# Learned estimates of DFT results for possibly hypothetical materials (not calculations)

Calculations on the (32$\bar{5}$1) surface of Co6 Mo1 [R$\bar{3}$, no. 148] with ML-PBEsol yield a work function Φ of 4.87 eV.